# Properties predicted by machine learning for materials that may not exist

* BeAlBO4 (space group Pnma, orthorhombic): ML-r2SCAN largest phonon frequency in the Brillouin zone 1234 cm-1
* C4H14Br4O2Pb (space group P-1, triclinic): ML-r2SCAN+rVV10 minimum lattice thermal conductivity 0.546 W/(m·K)
* Dy2MgPd2 (space group P-3m1, trigonal): ML-r2SCAN single-crystal elastic constant C44 25.6 GPa
* Rb2AuI5 (space group I4mm, tetragonal): ML-r2SCAN+rVV10 predicted fundamental gap including spin–orbit effects 0.42 eV
* Cr3Co2O12 (space group P21/c, monoclinic): ML-r2SCAN+U ρ_calc 3.42 g/cm3
* CrCo3Pd3Au2 (space group Pmmn, orthorhombic): ML-r2SCAN width of the hyperbolic frequency range 0.000 eV
* MnCd2Pd2Au4F24 (space group C2/c, monoclinic): ML-r2SCAN+U logarithmic volume derivative of the magnetic moment 0.03
* amorphous Al41Hf33Si17La9 oxide: ML-r2SCAN+rVV10 (remark: a learned potential made the glass) average cation coordination number 5.26
* LaCd2In3P4 (space group I4/mmm, tetragonal): ML-r2SCAN single-crystal elastic constant C33 95 GPa
* BaLaMgRuO6 (space group R3, rhombohedral): ML-HSE06 predicted fundamental gap including spin–orbit effects 2.47 eV
* Co(BiF4)2 (space group C2/c, monoclinic): ML-r2SCAN+U+rVV10 energy of zero-point lattice vibrations 42.4 meV/atom
* CaMnP2O7 (space group P-1): ML-r2SCAN+U logarithmic volume derivative of the magnetic moment 0.02
* K2LiGaO3 (space group Cmme, orthorhombic): ML-r2SCAN energy separation between the two lowest conduction bands 1.82 eV
* La2MgTe4 (space group I-42d, tetragonal), at T = 300 K: ML-r2SCAN+rVV10 lattice thermal conductivity at a grain size of 100 nm 0.71 W/(m·K)
* CuRu3Ir12 (space group P4/mmm): ML-r2SCAN DOS at EF 0.86 per eV per atom
* Rb4Ac3CeO8 (space group R-3m, rhombohedral): ML-r2SCAN+U electron mass m* in the basal (ab) plane 0.66 m_0